Predictions of a model fitted to DFT for known or invented materials (not simulated directly).

We ran ML-r2SCAN+rVV10 on the Be (0001)/ZrO2 (110) (polar orthorhombic hafnia structure) interface (remark: this method failed a lab check) and found that its W_sep is 1.51 J/m2.
We ran ML-r2SCAN+rVV10 on the Ta (110)/PbWO4 (001) (scheelite type) interface (remark: this method failed a lab check) and found that its W_sep is 2.03 J/m2.
We ran ML-r2SCAN+rVV10 on Rh(111) on VSi2(0001) (C40 structure) (remark: this method failed a lab check) and found that its W_sep is 5.25 J/m2.
When the Sn (100)/Nb2C (01−11) (anti-CdI2 type) interface is calculated with ML-r2SCAN+rVV10 (remark: this method failed a lab check), the W_sep is 2.36 J/m2.
When Ba(110) on HfC(110) (rock salt structure) is calculated with ML-r2SCAN+rVV10 (remark: this method failed a lab check), the W_sep is 2.50 J/m2.
When the K (110)/TiO2 (101) (anatase structure) interface is calculated with ML-r2SCAN+rVV10 (remark: this method failed a lab check), the W_sep is 1.01 J/m2.
We ran ML-r2SCAN+rVV10 on the Fe (110)/ZrO2-terminated BaZrO3 (001) (cubic perovskite type) interface (remark: this method failed a lab check) and found that its W_sep is 1.54 J/m2.
When the Au (111)/Si-terminated W5Si3 (110) (W5Si3 type) interface is calculated with ML-r2SCAN+rVV10 (remark: this method failed a lab check), the W_sep is 2.29 J/m2.
When the Ag (001)/BeO (10−10) (wurtzite type) interface is calculated with ML-r2SCAN+rVV10 (remark: this method failed a lab check), the W_sep is 0.56 J/m2.
When the CuZn (110)/Mg2SiO4 (100) (olivine type) interface is calculated with ML-r2SCAN+rVV10 (remark: this method failed a lab check), the W_sep is 0.88 J/m2.
We ran ML-r2SCAN+rVV10 on the Ag (111)/Cu2O (111) (cuprite type) interface (remark: this method failed a lab check) and found that its W_sep is 1.59 J/m2.
We ran ML-r2SCAN+rVV10 on the TiAl (101)/KCl (001) (rock salt type) interface (remark: this method failed a lab check) and found that its W_sep is 0.35 J/m2.
We ran ML-r2SCAN+rVV10 on Ru(0001) on TiB(101) (FeB structure) (remark: this method failed a lab check) and found that its W_sep is 4.84 J/m2.
We ran ML-r2SCAN+rVV10 on Au(001) on TiC(110) (rock salt structure) (remark: this method failed a lab check) and found that its W_sep is 2.89 J/m2.
We ran ML-r2SCAN+rVV10 on the Cu (001)/TaB (111) (CrB type) interface (remark: this method failed a lab check) and found that its W_sep is 3.83 J/m2.
When the Re (0001)/KMgF3 (110) (cubic perovskite type) interface is calculated with ML-r2SCAN+rVV10 (remark: this method failed a lab check), the W_sep is 0.64 J/m2.